Surrogate-model predictions for real and hypothetical materials (not calculations):

amorphous Si81Zr19 oxynitride with 6% N / ML-r2SCAN with HSE06's shift (remark: a learned potential made the glass; this method failed a lab check) / estimated optical band gap (Tauc): 5.34 eV
amorphous S80Ba20 oxide / ML-r2SCAN with HSE06's shift (remark: a learned potential made the glass; this method failed a lab check) / estimated optical band gap (Tauc): 6.49 eV